Values estimated by a neural network for known or invented materials

ML-r2SCAN+rVV10 run on glassy 85HfO₂·15SrO (remark: a learned potential made the glass) finished: density ρ = 8.66 g cm⁻³
ML-r2SCAN+rVV10 run on glassy Si₀.₇₆Ba₀.₁₅Al₀.₀₉O₀.₆₃₇N₀.₇₇₉ (remark: a learned potential made the glass) finished: Young's modulus (Y) = 123 GPa